Crystal, Symmetry, Method, Modulus of elasticity [GPa]
Ru3Sb, P63/mmc, ML-r2SCAN, 197